Crystal & Symmetry & Functional & Elastic constant C66 [GPa] \\
\hline
CaBi4P4Pd4Ru3 & Imm2 & ML-r2SCAN+rVV10 & 50.7 \\